Machine-learning estimates, not calculations

With ML-predicted HSE06, we obtain for N substituting for O and interstitial Co on neighbouring sites in anatase TiO2 [I41/amd] a binding energy (positive if they attract) (N_O(+5) + Co_i(+2) → N_O–Co_i(+7)) of -0.99 eV.

With ML-predicted HSE06, we obtain for Be replacing a Hf atom paired with a Cr_i interstitial in monoclinic HfO2 a binding energy for Be_Hf(-2) + Cr_i(+1) → Be_Hf–Cr_i(-1) of 1.89 eV.

With ML-HSE06, we obtain for O at a site normally held by N adjacent to substitutional Sr on the Ga site in wurtzite GaN a pair binding energy at total charge +1 of 0.86 eV.

Calculations on sulfur on the arsenic site paired with interstitial potassium in zinc-blende GaAs [F-43m] with ML-predicted HSE06 yield a charge-conserving binding energy for S_As(+1) + K_i(+1) → S_As–K_i(+2) of -0.36 eV.

Calculations on a single K interstitial and Ca on the B sublattice on neighbouring sites in c-BN with estimated HSE06 yield an energy gain upon Ca_B(0) + K_i(+1) → Ca_B–K_i(+1) of 0.86 eV.

Calculations on the B_Si-Ga_O pair in alpha-quartz SiO2 [P3221] with estimated HSE06 yield a stabilization energy of the pair in B_Si(0) + Ga_O(+2) → B_Si–Ga_O(+2) of 5.07 eV.

With estimated HSE06, we obtain for the first-neighbour pair formed by the La_In substitutional defect and the Ca_In substitutional defect in InGaZnO4 [P2/m] (an ordered alloy) a binding energy of the +1 complex of 0.29 eV.

Calculations on a complex of a single Ag atom replacing Si and an empty Si lattice site at nearest-neighbour separation in diamond cubic Si [Fd-3m] with ML-predicted HSE06 yield a binding energy (positive if they attract) (between neutral defects) of 3.02 eV.